Q: What does ML-r2SCAN, quasi-harmonic to first order give for Rb₃CsLi₂Fe₂F₁₂ (R3m)?
A: The average linear CTE at room temperature (r2SCAN) is 36.1 ppm/K.

Task: estimate the ML-HSE06 result for Sr₂TiO₄ (Pbca).
Answer: ε(0) 56.0